| crystal | space group | method | imaginary part of the interband dielectric function at 5 eV |
|---|---|---|---|
| Ca3Ni4Ge4 | I-43m | ML-r2SCAN | 7.03 |